Within ML-DFT (r2SCAN), orthorhombic W<sub>2</sub>NiPd<sub>3</sub> in Pmm2 is found to have a G-modulus of 109 GPa.

orthorhombic Hg<sub>2</sub>SiO<sub>4</sub> in Pnma was studied in ML-r²SCAN, quasi-harmonic to first order, where its mean linear thermal expansion coefficient at room temperature from r2SCAN equals 8.5 ×10⁻⁶ K⁻¹.

Within ML-DFT (r2SCAN), crystalline AlTa on an Al<sub>2</sub>O<sub>3</sub> substrate, with 7 interfacial O atoms per nm² (remark: a learned potential made the glass) is found to have an unrelaxed W<sub>ad</sub> of 1.91 J/m2.

face-centered cubic Pt(100) on tetragonal VNi<sub>3</sub>(001) was studied in ML-r²SCAN+rVV10 (remark: this method failed a lab check), where its work of separation equals 5.96 J/m2.

the NbS<sub>2</sub>/1L-h-BN contact was studied in ML-r²SCAN+rVV10 with HSE06 band edges (remark: this method failed a lab check), where its electron Schottky barrier equals 3.93 eV.

monoclinic Ra<sub>6</sub>AgS<sub>5</sub> in P2<sub>1</sub>/m was studied in ML-r²SCAN+rVV10, where its bare plasma frequency ω<sub>pl</sub> equals 1.14 eV.

an In<sub>0.6875</sub>Ga<sub>0.3125</sub>As<sub>0.875</sub>Sb<sub>0.125</sub>/MgSe heterostructure, strained to InP (001) was studied in ML-HSE06 + SOC (remark: this method failed a lab check), where its CBM of MgSe relative to In<sub>0.6875</sub>Ga<sub>0.3125</sub>As<sub>0.875</sub>Sb<sub>0.125</sub> equals 1.12 eV.

Within ML-r²SCAN with HSE06 band edges, a Ca monovacancy in trigonal CaZnTeSe in P3m1 (at the defect's most favorable μ limit) (remark: further charges may be stable) is found to have a defect formation energy at mid-gap of 0.71 eV.

amorphous Se90Mg10 oxide was studied in an ML model of a learned potential, where its mass density ρ<sub>m</sub> equals 3.64 g/cm³.

cubic PbS(100) covered by 4H-CdBr<sub>2</sub>(0001) [4H polytype] was studied in ML-r²SCAN+rVV10 with HSE06 band edges, where its VBM of CdBr<sub>2</sub> relative to PbS equals -3.54 eV.

MgY on GaAs(100) was studied in ML-DFT (r2SCAN), where its areal energy density of the interface equals -2.08 J/m2.

Within ML-RPBE, a tetragonal CrCuGa(001) slab in P4/nmm is found to have a hydrogen adsorption energy calculated with the RPBE functional of 0.00 eV.